These calculated values have been blurred a little, so none is exact.

What does approximate r2SCAN give for the minimum energy found with respect to the nearest pair for charge +1 and defect–defect distance 4.57 Å of F_O-Hf_Zr in monoclinic ZrO2 (P21/c)? -0.1 eV.
Approximate r2SCAN | La_Hf-V_O in baddeleyite-type HfO2 | minimum energy found with respect to the nearest pair for charge +1 and defect–defect distance 4.28 Å | 1.23 eV
Estimated minimum energy found with respect to the nearest pair for charge -2 and defect–defect distance 3.99 Å for B_Si-N_O in HfSiO4 (I41/amd) (approximate r2SCAN): about -0.4 eV.
With approximate r2SCAN, the minimum energy found with respect to the nearest pair for charge 0 and defect–defect distance 4.49 Å for F_O-Zn_Ga in beta-Ga2O3 (C2/m) is 0.65 eV.
